Calculated results with some random noise added

Formula, Symmetry, Case, Theory, Remark, Result
HfO2, Pca21, Mg on Hf's site next to a vacancy of O, approximate HSE06 hybrid DFT, -, association energy (> 0 is attractive) for (Mg_Hf-V_O)^2- formed from Mg_Hf^2- + V_O^0 -0.21 eV
α-quartz SiO2, P3221, Mg on Si's site next to interstitial F, approximate HSE06 hybrid DFT, Mg_Si–F_i can rearrange into a lower defect; F_i can rearrange into a lower defect, association energy (> 0 is attractive) for Fermi energy at mid-gap -0.44 eV
3C-silicon carbide, -, carbon-on-silicon antisite defect adjacent to a carbon-on-silicon antisite defect (C_Si–C_Si), approximate HSE06 hybrid DFT, -, association energy (> 0 is attractive) for (C_Si-C_Si)^0 formed from C_Si^0 + C_Si^0 -0.16 eV